Machine-learning estimates, not calculations

1. 4H-SiC, substitutional Zn on the Si site with P substituting for Si as its nearest neighbour: ML-HSE06 (remark: shallow levels aren't counted) +1/0 level, VBM-referenced 0.03 eV
2. β-Ga2O3 in C2/m, In on Ga's site next to P on Ga's site: estimated HSE06 pair binding energy at total charge 0 0.14 eV
3. monoclinic ZrO2, nearest-neighbor pair of tantalum replacing a zirconium atom and substitutional rhenium on the zirconium sublattice: surrogate HSE06 binding energy with pair and constituents neutral 0.21 eV
4. InGaZnO4 in P2/m, N on the O site next to P on the In site, an ordered alloy: estimated HSE06 binding energy for E_F pinned at the valence band's top -1.09 eV
5. InP in F-43m, Ti atom at an interstitial site in the +3 charge state, zinc-blende: estimated r2SCAN energy barrier for diffusion (excluding formation) 1.61 eV
6. silicon, nearest-neighbour configuration of an interstitial H atom and the Na_i defect: ML-HSE06 binding energy in the neutral charge state 1.5 eV
7. 2H-WSe2 in P63/mmc, nearest-neighbor pair of Sn at a W site and a Se_W substitution: surrogate HSE06 binding energy (positive if they attract) (between neutral defects) 0.1 eV
8. SiGe, ordered as zinc blende (the real alloy is random), first-neighbour pair formed by substitutional Au on the Ge site and substitutional B on the Ge site: surrogate HSE06 (remark: shallow levels aren't counted) transition level above valence band (-1/-2) 0.65 eV
9. zircon, ZrSiO4, C_O-Ge_Zr complex: surrogate HSE06 association energy for C_O(-2) + Ge_Zr(-2) → C_O–Ge_Zr(-4) -0.98 eV
10. GeO2, interstitial Mn atom in the +2 charge state, rutile: ML-predicted r2SCAN hopping barrier for long-range diffusion 0.44 eV
11. corundum (aluminum(III) oxide), interstitial vanadium atom adjacent to a zirconium-on-aluminum substitution: ML-DFT-HSE06 binding energy Eb for EF at the VBM (energy released on pairing) -1.11 eV
12. monoclinic HfO2, B_Hf-V_Hf complex: ML-HSE06 (remark: shallow levels aren't counted) transition level above valence band (-3/-5) 2.39 eV
13. cubic Y2O3 in Ia-3, Sn on Y's site next to interstitial Cl: ML-HSE06 (remark: shallow levels aren't counted) charge transition level (+3/+2) below the conduction band minimum 5.55 eV
14. h-BN, C at a site normally held by B in the first coordination shell of Nb occupying one B site: ML-estimated HSE06 neutral binding energy 0.83 eV
15. rhombohedral LaAlO3 in R-3c, C-on-Al substitution adjacent to the Mn interstitial: surrogate HSE06 (remark: shallow levels aren't counted) transition level above valence band (+4/+3) 1.84 eV
16. HfZrO4 in Pc, nearest-neighbour pair of one Mg atom in place of a host Zr atom and a single Be interstitial, an ordered alloy: ML-predicted HSE06 fixed-charge binding energy (q = +2) 0.76 eV